ML-DFT-r2SCAN predicts that La₁₀Sn₃Ge₂S₂O₃ (P222) has a shear modulus of 35 GPa.
ML-DFT-r2SCAN predicts that YCo12B6 (R-3m) has a shear modulus of 120 GPa.
ML-DFT-PBEsol gives PdAl₇Cu₇O₂₈(SO₄) (P1) a shear modulus of 54 GPa.
ML-DFT-r2SCAN gives AgPrS₂ (R-3m) a shear modulus of 14 GPa.